Estimates for ideal, clean interfaces

Compound  Theory  Remark  Work of separation [J/m²]
Ni₃Sn₄(001) (C2/m)/Ca₄As₂O(001) (I4/mmm)  ML-estimated r2SCAN+rVV10  this method failed a lab check: work of separation  1.01
MoP(101̄0) (P6̄m2)/LuN(100) (Fm3̄m)  ML-estimated r2SCAN+rVV10  this method failed a lab check: work of separation  1.72
Pm-3m RuAl(110) on C2/c Ta6S(100)  ML-estimated r2SCAN+rVV10  -  4.03
P₂O₅(100) (Pnma)/RuGe(100) (P2₁3)  ML-estimated r2SCAN+rVV10  -  0.39
Ir(111)/anti-CdI2-type Nb₂C(011̄1) interface  ML-estimated r2SCAN+rVV10  this method has passed no lab check, and failed one on pairs that react  4.9
Co₂B(110) (I4/mcm)/Ta₃AlC₂(0001) (P6₃/mmc)  ML-estimated r2SCAN+rVV10  -  5.37
VN(100) (Fm3̄m)/Nd₂O₂S(0001) (P3̄m1)  ML-estimated r2SCAN+rVV10  this method failed a lab check: work of separation  1.01
NbP(101) (I4₁md)/NdMg₂(110) (Fd3̄m)  ML-estimated r2SCAN+rVV10  -  2.91
I4/mmm In(101) on Pm-3m RuAl(110)  ML-estimated r2SCAN+rVV10  -  2.79
KI(100) (Fm3̄m)/GaAs(100) (F4̄3m)  ML-estimated r2SCAN+rVV10  -  0.27
Ba₂TiSi₂O₈(100) (P4bm)/SrCO₃(100) (Pnma)  ML-estimated r2SCAN+rVV10  -  1.08
LaGa₂(0001) (P6/mmm)/CuAu(101) (P4/mmm)  ML-estimated r2SCAN+rVV10  -  2.57
Fm-3m LaH2(110) on Pmmn RuB2(110)  ML-estimated r2SCAN+rVV10  -  2.11
Ag₅SbS₄(110) (Cmc2₁)/AgInSe₂(101) (I4̄2d)  ML-estimated r2SCAN+rVV10  -  0.46
CuZn(110) on Ta-ended TaN(0001) (tungsten carbide structure)  ML-estimated r2SCAN+rVV10  this method has passed no lab check, and failed one on pairs that react  4.28
Bi₄O₇(010) (P1̄)/CdSe(112̄0) (P6₃mc)  ML-estimated r2SCAN+rVV10  -  0.67
PrB₆(111) (Pm3̄m)/TbPO₄(110) (I4₁/amd)  ML-estimated r2SCAN+rVV10  this method failed a lab check: work of separation  1.17
YNiBi(110) (F4̄3m)/Ca₃WO₆(010) (P2₁/c)  ML-estimated r2SCAN+rVV10  -  1.26
W(100) (Im3̄m)/NaErS₂(101̄4) (R3̄m)  ML-estimated r2SCAN+rVV10  this method failed a lab check: work of separation  1.66
AuSn(0001) (P6₃/mmc)/MoS₂(0001) (R3m)  ML-estimated r2SCAN+rVV10  this method failed a lab check: work of separation  0.59
AlTi₄N₃(0001) (P6₃/mmc)/NaRhO₂(101̄4) (R3̄m)  ML-estimated r2SCAN+rVV10  this method failed a lab check: work of separation  4.14
Ir(111) on LaInO3(100) (orthorhombic perovskite structure)  ML-estimated r2SCAN+rVV10  this method failed a lab check: a work of adhesion's change between two substrates  1.77
GeSb₂Te₄(0001) (R3̄m)/SrAgP(0001) (P6₃/mmc)  ML-estimated r2SCAN+rVV10  -  0.92
Pt₂Si(101) (I4/mmm)/RuO₂(100) (P4₂/mnm)  ML-estimated r2SCAN+rVV10  -  1.46